# Estimates from a network trained on simulations for materials that may not exist (not calculations)

FNb4V (space group P4/mmm) | ML-r2SCAN | cohesive energy with SOC: 5.9 eV/atom
Hf2MgIr3Sb4 (space group P-4m2) | ML-r2SCAN | cohesive energy with SOC: 4.7 eV/atom
BaSc2F11 (space group Ibam) | ML-r2SCAN | cohesive energy with SOC: 4.7 eV/atom
GeIr4Te7 (space group R3) | ML-r2SCAN | cohesive energy with SOC: 3.9 eV/atom
Pd3S2SbSn4Te4 (space group C2/m) | ML-r2SCAN | cohesive energy with SOC: 3.3 eV/atom
Ga2HgO2S2 (space group C2) | ML-r²SCAN+rVV10 | cohesive energy with SOC: 3.7 eV/atom
Ga3RhSn (space group P-1) | ML-r2SCAN | cohesive energy with SOC: 3.5 eV/atom
Bi4CaO13Si3 (space group P63) | ML-r2SCAN | cohesive energy with SOC: 5.1 eV/atom